Estimates for ideal, clean interfaces

Formula & Method & Remark & Work of separation [J/m²] \\
\hline
Pd2B(110) (Pnnm)/MgH2(100) (P4_2/mnm) & ML-predicted r2SCAN+rVV10 & this method failed a lab check: work of separation & 1.41 \\
PtSb(10-10) (P6_3/mmc)/V2AlC(0001) (P6_3/mmc) & ML-predicted r2SCAN+rVV10 & - & 3.2 \\
Fm-3m TiN(100) on R-3m LiRhO2(10-14) & ML-predicted r2SCAN+rVV10 & this method failed a lab check: work of separation & 3.17 \\
Ru(10-10) (P6_3/mmc)/MoSi2(001) (I4/mmm) & ML-predicted r2SCAN+rVV10 & - & 5.07 \\